Compound; Space group; Case; Method; Result
Al2 Hf1 N2 V3; #156; (11-20) face; ML-DFT (r2SCAN); E_surf 2.10 J/m²
ordered LaSe0.5S0.5; #166; (10-14) face; ML-RPBE; DFT (RPBE) adsorption energy for N* 0.36 eV